Estimates, from a fitted model

In addition, the ML-estimated highest optical phonon frequency of lead disulfide (PbS<sub>2</sub>) is 480 cm^-1. In addition, the ML-estimated highest optical phonon frequency of FeNbO<sub>6</sub>Sn is 860 cm^-1.